# Properties predicted by machine learning for known or invented materials (not first-principles results)

Formula; Functional; Remark; Result
Al0.875Ga0.125P/In0.1875Ga0.8125P on GaP(001); ML-HSE06 + SOC; this method failed a lab check; CBO (In0.1875Ga0.8125P − Al0.875Ga0.125P) 0.5 eV
monolayer α-In2Se3 (octahedral In down) on Os(0001); ML-r2SCAN+rVV10 with HSE06 band edges; this method failed a lab check; n-type SBH -0.2 eV